Estimated by a model fitted to DFT

[ML-estimated r2SCAN+rVV10] ScTaO4 (010) with a GaF3 (01-12) overlayer: work per unit area to separate the interface into two free surfaces = 1 J m⁻²
[ML-estimated r2SCAN+rVV10] TiSi2 (010) (Cmcm) with a NbSi2 (10-11) overlayer: work per unit area to separate the interface into two free surfaces = 3.6 J m⁻²
[ML-estimated r2SCAN+rVV10] LaH2 (110) with a TaB (010) overlayer: work per unit area to separate the interface into two free surfaces = 2 J m⁻²
[ML-estimated r2SCAN+rVV10] V (111) with a RuAl (111) overlayer: work per unit area to separate the interface into two free surfaces = 8.1 J m⁻²
[ML-estimated r2SCAN+rVV10] YIr2 (110) with a Cd (10-11) overlayer: work per unit area to separate the interface into two free surfaces = 3 J m⁻²
[ML-estimated r2SCAN+rVV10] NbRu (110) with a Cu (111) overlayer: work per unit area to separate the interface into two free surfaces = 3.9 J m⁻²
[ML-estimated r2SCAN+rVV10] CaNb2O6 (010) with a RbSmO2 (10-14) overlayer: work per unit area to separate the interface into two free surfaces = 1 J m⁻²
[ML-estimated r2SCAN+rVV10] P63/mmc Nb2AlC(10-10) on P63/mmc Ti2AlN(10-10): work per unit area to separate the interface into two free surfaces = 4.5 J m⁻²